Estimates, from a fitted model

For each compound: ML-estimated refractive index n; ML-estimated optical dielectric constant; ML-estimated mean atomic volume [Å^3]; ML-estimated Young's modulus [gigapascals]
Hf0.056Ca0.0336Mg0.0224Al0.888N is 2.16 4.33 10.95 263
Ag3InH6 is 2.16 6.0 11.74 41.7
K6Mg2C4SO16 is 1.54 2.41 13.32 63
Na1.98Li0.02SO3 is 1.54 2.41 13.17 49.7
WLa2SrO7 is 2.10 4.35 14.30 144
MoNiO3 is 2.49 6.0 10.19 195
MnLi3PCO7 is 1.59 2.55 10.44 88
cobalt(II) hexafluoroantimonate (#2) is 1.43 2.07 13.55 38.4